# A fitted model's guesses for possibly hypothetical materials (not first-principles results)

a Ru(0001)/Si-terminated W5Si3-structured Mo5Si3(110) stack was studied in ML-r2SCAN+rVV10 (remark: this method failed a lab check), where its separation work equals 4.41 J/m^2.
a CuAu(101)/lithium niobate-structured LiTaO3(10−10) stack was studied in ML-r2SCAN+rVV10 (remark: this method failed a lab check), where its separation work equals 0.80 J/m^2.
a Bi(0001)/Ta-terminated ε-Fe2N-structured Ta2N(10−11) stack was studied in ML-r2SCAN+rVV10 (remark: this method failed a lab check), where its separation work equals 2.45 J/m^2.
Within ML-r2SCAN+rVV10, a CuZn(110)/M′-fergusonite-structured YTaO4(010) stack (remark: this method failed a lab check) is found to have a separation work of 0.53 J/m^2.
Within ML-r2SCAN+rVV10, a Sc(0001)/TaN(11−20) (ε-TaN type) stack (remark: this method failed a lab check) is found to have a separation work of 3.97 J/m^2.
a Bi(0001)/lithiophosphate-structured Li3PO4(110) stack was studied in ML-r2SCAN+rVV10 (remark: this method failed a lab check), where its separation work equals 0.21 J/m^2.
Within ML-r2SCAN+rVV10, a K(110)/MnP-structured NiGe(011) stack (remark: this method failed a lab check) is found to have a separation work of 1.24 J/m^2.
Sb(0001) on Si-ended Mo5Si3(110) (W5Si3 structure) was studied in ML-r2SCAN+rVV10 (remark: this method failed a lab check), where its separation work equals 0.96 J/m^2.
Within ML-r2SCAN+rVV10, a Pt(111)/N-terminated ε-Fe2N-structured Ta2N(11−21) stack (remark: this method failed a lab check) is found to have a separation work of 3.21 J/m^2.
a Cu(001)/ζ-Fe2N-structured Mo2C(101) stack was studied in ML-r2SCAN+rVV10 (remark: this method failed a lab check), where its separation work equals 3.38 J/m^2.
an Al3Sc(111)/α-MoB-structured MoB(110) stack was studied in ML-r2SCAN+rVV10 (remark: this method failed a lab check), where its separation work equals 3.13 J/m^2.
Sr(001) on Ga-ended Ti2GaC(0001) (211 MAX structure) was studied in ML-r2SCAN+rVV10 (remark: this method failed a lab check), where its separation work equals 1.63 J/m^2.
an Au(111)/FeB-structured ZrSi(210) stack was studied in ML-r2SCAN+rVV10 (remark: this method failed a lab check), where its separation work equals 2.57 J/m^2.
Au(111) on Zr-ended CaZrO3(010) (orthorhombic perovskite structure) was studied in ML-r2SCAN+rVV10 (remark: this method failed a lab check), where its separation work equals 0.96 J/m^2.
Within ML-r2SCAN+rVV10, a TiN(001)/olivine-structured BeAl2O4(101) stack (remark: this method failed a lab check) is found to have a separation work of 1.32 J/m^2.
a Ru(0001)/molybdenum disilicide-structured MoSi2(001) stack was studied in ML-r2SCAN+rVV10 (remark: this method failed a lab check), where its separation work equals 4.87 J/m^2.
Within ML-r2SCAN+rVV10, a Ta(110)/valentinite-structured Sb2O3(100) stack (remark: this method failed a lab check) is found to have a separation work of 1.31 J/m^2.
a Cu3Au(111)/β-YF3-structured YF3(010) stack was studied in ML-r2SCAN+rVV10 (remark: this method failed a lab check), where its separation work equals 0.39 J/m^2.
a Pt(111)/ruthenium diboride-structured OsB2(110) stack was studied in ML-r2SCAN+rVV10 (remark: this method failed a lab check), where its separation work equals 4.14 J/m^2.
Within ML-r2SCAN+rVV10, a Fe(110)/rutile-structured SnO2(100) stack (remark: this method failed a lab check) is found to have a separation work of 2.74 J/m^2.
a Cu(001)/calcite-structured CaCO3(10−14) stack was studied in ML-r2SCAN+rVV10 (remark: this method failed a lab check), where its separation work equals 0.63 J/m^2.
a TiN(001)/ζ-Fe2N-structured V2C(111) stack was studied in ML-r2SCAN+rVV10 (remark: this method failed a lab check), where its separation work equals 2.98 J/m^2.
a CuAu(101)/MoSi-terminated W5Si3-structured Mo5Si3(110) stack was studied in ML-r2SCAN+rVV10 (remark: this method failed a lab check), where its separation work equals 3.20 J/m^2.
Within ML-r2SCAN+rVV10, a Pd(111)/HfO2(001) (tetragonal zirconia type) stack (remark: this method failed a lab check) is found to have a separation work of 1.23 J/m^2.
Within ML-r2SCAN+rVV10, La(111) on BaWO4(001) (scheelite structure) (remark: this method failed a lab check) is found to have a separation work of 1.10 J/m^2.
a Fe(110)/rhenium diboride-structured ReB2(10−10) stack was studied in ML-r2SCAN+rVV10 (remark: this method failed a lab check), where its separation work equals 5.10 J/m^2.
a Tl(0001)/C40-structured VSi2(11−21) stack was studied in ML-r2SCAN+rVV10 (remark: this method failed a lab check), where its separation work equals 1.25 J/m^2.
Within ML-r2SCAN+rVV10, an In(101)/γ-LiAlO2-structured LiAlO2(100) stack (remark: this method failed a lab check) is found to have a separation work of 0.36 J/m^2.
Within ML-r2SCAN+rVV10, a RuAl(110)/Ti-terminated 211 MAX-structured Ti2SnC(0001) stack (remark: this method failed a lab check) is found to have a separation work of 4.97 J/m^2.
Within ML-r2SCAN+rVV10, K(110) on B-ended NbB2(0001) (aluminium diboride structure) (remark: this method failed a lab check) is found to have a separation work of 1.72 J/m^2.
a Hf(0001)/A-type sesquioxide-structured La2O3(0001) stack was studied in ML-r2SCAN+rVV10 (remark: this method failed a lab check), where its separation work equals 1.75 J/m^2.
Within ML-r2SCAN+rVV10, a Rh(001)/Re-terminated rhenium diboride-structured ReB2(0001) stack (remark: this method failed a lab check) is found to have a separation work of 5.86 J/m^2.